Machine-learning estimates, not calculations

| compound | functional | remark | work of separation [J/m²] |
|---|---|---|---|
| Fm-3m Pd(100) on Fm-3m YB12(110) | ML-estimated r2SCAN+rVV10 | - | 4.09 |
| interface between TiN(001) and Ti-terminated Mn5Si3-structured Ti<sub>5</sub>Si<sub>3</sub>(0001) | ML-estimated r2SCAN+rVV10 | this method has passed no lab check, and failed one on pairs that react | 2.24 |